Estimated by a model fitted to DFT

Calculations on the +2 state of diffusing Ni interstitials in 4H-SiC with surrogate r2SCAN yield a rate-limiting migration barrier of 2.26 eV.